Estimates for ideal, clean interfaces

Q: What does ML-estimated r2SCAN+rVV10 give for cubic Rb2S(110) deposited on perovskite YScO3(001)?
A: The work of separation is 0.9 J/m2.

Task: estimate the ML-estimated r2SCAN+rVV10 result for hexagonal Dy(10-10) deposited on hexagonal Ta2AlC(0001).
Answer: work of separation 3.3 J/m2

Q: What does ML-estimated r2SCAN+rVV10 give for A15 Nb3Au(100) deposited on WC-type MoP(10-11)?
A: The work of separation is 3.8 J/m2.

Q: What does ML-estimated r2SCAN+rVV10 give for cubic FeRh(100) deposited on pyrochlore Ca2Ta2O7(100) (remark: this method failed a lab check: work of separation)?
A: The work of separation is 1.5 J/m2.

Q: What does ML-estimated r2SCAN+rVV10 give for Cmcm ScSi(001) on I4/mcm Fe2B(001)?
A: The work of separation is 3.2 J/m2.

Task: estimate the ML-estimated r2SCAN+rVV10 result for fcc Pd(110) deposited on monoclinic Ga2Se3(010) (remark: this method failed a lab check: work of separation).
Answer: work of separation 2.1 J/m2

Q: What does ML-estimated r2SCAN+rVV10 give for tetragonal SrWO4(101) deposited on antifluorite Li2O(111)?
A: The work of separation is 0.6 J/m2.

Task: estimate the ML-estimated r2SCAN+rVV10 result for fcc Ni(111) deposited on cubic KCl(100) (remark: this method failed a lab check: work of separation).
Answer: work of separation 0.4 J/m2

Task: estimate the ML-estimated r2SCAN+rVV10 result for P63/mmc Mg(10-11) on I41md TaP(103).
Answer: work of separation 1.9 J/m2

Q: What does ML-estimated r2SCAN+rVV10 give for Pm-3m LaSn3(100) on R-3m YOF(0001) (remark: this method failed a lab check: work of separation)?
A: The work of separation is 0.6 J/m2.

Task: estimate the ML-estimated r2SCAN+rVV10 result for cubic BAs(110) deposited on cubic Ge(111).
Answer: work of separation 1.6 J/m2

Q: What does ML-estimated r2SCAN+rVV10 give for tetragonal Cu2ZnGeS4(001) deposited on orthorhombic InPO4(011)?
A: The work of separation is 0.6 J/m2.